These notes report only estimates from a machine-learned model of what the named methods would give, not calculations or measurements. Some random noise has been added.

Property: relaxed work of separation; system: the interface between In(101) and Al-terminated 211 MAX-type V2AlC(0001) containing 4.6e14 F atoms per square centimetre (remark: this method has passed no lab check, and failed one on pairs that react); estimated r2SCAN+rVV10 value: 1.2 J/m2.
For a vacancy with one S and one Ge on neighbouring lattice sites in Si, we find the estimated HSE06 total binding energy (fully separated minus clustered, neutral charge states throughout) to be 3.50 eV.
Here the relaxed film-substrate work of separation for the Au(111)/rhenium trioxide-type ReO3(110) interface with 3.8 atoms of Zr per square nanometre (remark: this method has passed no lab check, and failed one on pairs that react) is given by estimated r2SCAN+rVV10 as 1.70 J/m2.
For a system consisting of the Fe3Si/Si(111) interface with interstitial Ni (remark: an idealized interface), the estimated r²SCAN solute segregation energy (energy with the dopant at its preferred interface site less that with it in the semiconductor) is about -2.2 eV.
Estimated binding energy (positive if they attract) (between neutral defects) for the (V_O–S_O) defect complex in anatase titanium(IV) oxide (estimated HSE06): about 0.7 eV.
For the binding energy of the complex for neutral defects (isolated defects minus complex) for the Be–N complex (Be_Si–N_Si) in diamond cubic Si, the estimated HSE06 value is 2.13 eV.
Checked the estimated r²SCAN segregation energy (best interface site versus semiconductor bulk, negative values favour pile-up) for C at an interstitial site located at the Si(110)/Zr3Cu4Si2 (relaxed from COD 1539121) boundary (remark: an idealized interface) and got about -2.8 eV.
Result for Bi at a site normally held by Si at the interface that Si(001) forms with Sc (remark: an idealized interface), estimated r²SCAN level, dopant segregation energy: -1.02 eV.
The entry for the Cu_i-P_N complex in BN (#216) records the estimated HSE06 binding energy (positive if they attract) (between neutral defects) as about 1.38 eV.
Estimated relaxed separation work for the Ag(111)/SrO-terminated cubic perovskite-type SrTiO3(001) junction incorporating 0.58 ML of F (remark: this method failed a lab check: a work of adhesion's change between two substrates) (estimated r2SCAN+rVV10): 1.48 J/m2.
Note that the estimated HSE06 binding energy E_b for neutral defects (> 0 is attractive) for the complex formed by an interstitial Ag atom and a substitutional Ti impurity (Agᵢ–Ti_{Si}) in diamond cubic elemental silicon is 2.4 eV.
Using estimated HSE06, we find that the pairing energy (> 0 is attractive) for neutral defects for Zr on Si's site next to interstitial Cr in diamond cubic Si (Fd-3m) is about 1.13 eV.
What does estimated HSE06 give for the E_b for neutral defects (positive if bound) of a manganese interstitial defect neighboring a cobalt interstitial defect in monoclinic IGZO (InGaZnO₄) (P2/m, chemically ordered alloy)? about 1.0 eV.
With the estimated r2SCAN+rVV10 functional, the work of separation (relaxed, with the impurity staying on whichever surface gives the lower energy) for Ir(111) in contact with rutile-type OsO2(110) across an interface containing H at 3.3 atoms per nm² (remark: this method has passed no lab check, and failed one on pairs that react) works out to 1.9 J/m2.
Here the solute segregation energy (energy with the dopant at its preferred interface site less that with it in the semiconductor) for the Sb (arsenic type)/SiGe(001) heterointerface hosting Cu at an interstitial site (remark: an idealized interface) is given by estimated r²SCAN as -1.5 eV.
